Estimated by a model fitted to DFT

1. WSe2 in P63/mmc, diffusing Hf interstitials in charge state 0, bulk 2H: ML-estimated HSE06 migration barrier 1.68 eV
2. wurtzite GaN in P63mc, one B atom in place of a host Ga atom in the first coordination shell of a single Sb atom replacing Ga: ML-predicted HSE06 binding energy (positive if they attract) (between neutral defects) 0.23 eV
3. HfO2 in Pca21, complex of P on the O sublattice and the Al_Hf substitutional defect at nearest-neighbour separation: estimated HSE06 (remark: shallow levels aren't counted) E(+6/+4) − E_VBM 1.44 eV
4. theta-Al2O3 in C2/m, P-on-Al substitution directly beside substitutional Hf on the Al site: estimated HSE06 pair binding energy at total charge +3 -0.83 eV